formula; space group; method; remark; highest zone-center phonon frequency [cm-1]
RhBiO₃; R3̄c; ML-PBE0; without LO-TO splitting; 617
NpAsS₄; I4₁/acd; ML-r²SCAN; without LO-TO splitting; 419